Estimates, from a fitted model

ML-estimated Poisson coefficient
Zr4N5, 0.25
Ni$_{0.92}$Cu$_{0.08}$O, 0.29
AgH4As3C3, 0.31
LaAu$_{5}$, 0.39
Mg$_{3}$Sb$_{1.4925}$Sm$_{0.005}$Bi$_{0.4925}$Te$_{0.01}$, 0.34
Li$_{3}$Ga$_{3}$H$_{16}$N$_{2}$, 0.25
EuMn$_{3}$Ga, 0.23
In$_{2}$H$_{3}$V$_{3}$O$_{9}$, 0.32
FeAgF$_{4}$, 0.35
Ba2LiSi2In [Pnma], 0.21
Gd$_{0.7}$Y$_{0.3}$ScO$_{3}$, 0.28
Ho$_{2}$Ni$_{3}$Sn, 0.30
Fe$_{5}$Si$_{8}$, 0.21
TeS, 0.26
Mn$_{2}$B$_{2}$Rh, 0.26
Bi$_{2}$O$_{7}$SrTb$_{2}$, 0.28